Learned estimates of DFT results for real and hypothetical materials.

1. Ag2Ba2In2Rh3Sn3 [No. 69]: ML-DFT (r2SCAN) universal anisotropy index 0.82
2. CuRhSe2 [No. 166]: ML-DFT (r2SCAN) universal anisotropy index 3.8
3. HgMg2Rh2 [No. 63]: ML-DFT (r2SCAN) universal anisotropy index 1.05
4. Co3Ni9Ti4 [No. 187]: ML-DFT (r2SCAN) universal anisotropy index 0.210
5. Ge2Ni7P6 [No. 227]: ML-DFT (r2SCAN) universal anisotropy index 0.144
6. AsGe2Ru3Sc3 [No. 189]: ML-DFT (r2SCAN) universal anisotropy index 0.095
7. GaSi2SrY [No. 107]: ML-DFT (r2SCAN) universal anisotropy index 0.49
8. BeCl2F6FrK3Pd [No. 194]: ML-DFT (r2SCAN) universal anisotropy index 0.262